Predictions of a model fitted to DFT (not first-principles results).

[ML-r²SCAN] HfZr2Sb3 (space group P-6m2, No. 187): Poisson ratio = 0.276